A fitted model's guesses for real and hypothetical materials (not simulated directly):

compound & symmetry & theory & result \\
\hline
Rb5Ti3TeSe12 & C2/c & ML-r2SCAN+rVV10 & hole mass (along c) 3.6 m_e \\
Hg3SbTe4 & P-3m1 & ML-r2SCAN+rVV10 & density 8.27 g/cm³ \\
Ba3FeZn4 & P4/mmm & ML-r2SCAN & highest plasma frequency 3.50 eV \\
Y3NiSrCuSi3 & P1 & ML-r2SCAN & elastic constant (C44) 47.0 GPa \\